Surrogate-model predictions

Within surrogate r2SCAN+rVV10, Im-3m Ta(110) on Pm-3n Mo3Ge(111) is found to have a work of separation of 4.66 J/m².

a Dy(10$\bar{1}$0)/HfSi$_{2}$(021) junction was studied in surrogate r2SCAN+rVV10, where its work of separation equals 2.99 J/m².

a Nb$_{3}$Ge(111)/RbI(100) junction was studied in surrogate r2SCAN+rVV10 (remark: this method failed a lab check: work of separation), where its work of separation equals 0.55 J/m².

Within surrogate r2SCAN+rVV10, a Pt(110)/PtSn$_{2}$(111) junction is found to have a work of separation of 3.3 J/m².

Within surrogate r2SCAN+rVV10, a BeTe(100)/NdOCl(001) junction is found to have a work of separation of 0.6 J/m².

a BaB$_{2}$Se$_{6}$(001)/SrSnO$_{3}$(001) junction was studied in surrogate r2SCAN+rVV10, where its work of separation equals 0.55 J/m².

Within surrogate r2SCAN+rVV10, a Sc$_{2}$C(0001)/YNi$_{2}$(110) junction is found to have a work of separation of 3.01 J/m².

Pm-3m VRh3(110) on Fm-3m Pd(110) was studied in surrogate r2SCAN+rVV10, where its work of separation equals 5.5 J/m².

an InP(100)/NdSe$_{2}$(100) junction was studied in surrogate r2SCAN+rVV10, where its work of separation equals 0.85 J/m².

Within surrogate r2SCAN+rVV10, P63/mmc RhTe(10-10) on R-3c LaCuO3(10-14) is found to have a work of separation of 0.93 J/m².

a fcc Co(111)/BaTe$_{2}$(101) junction was studied in surrogate r2SCAN+rVV10 (remark: this method failed a lab check: work of separation), where its work of separation equals 1.83 J/m².

Within surrogate r2SCAN+rVV10, a Sr$_{2}$Sn(001)/KLaS$_{2}$(10$\bar{1}$1) junction is found to have a work of separation of 0.68 J/m².

Within surrogate r2SCAN+rVV10, a MgSc$_{2}$S$_{4}$(110)/Cu$_{2}$GeS$_{3}$(010) junction is found to have a work of separation of 0.73 J/m².

Within surrogate r2SCAN+rVV10, P21/c Pd7Se2(10-1) on I4/mcm Cr5B3(101) is found to have a work of separation of 4.01 J/m².

P-3m1 Ta2C(01-11) on P4/nmm InBi(001) was studied in surrogate r2SCAN+rVV10, where its work of separation equals 1.7 J/m².

Within surrogate r2SCAN+rVV10, a GaAs(100)/Ga$_{2}$Se$_{3}$(010) junction is found to have a work of separation of 0.72 J/m².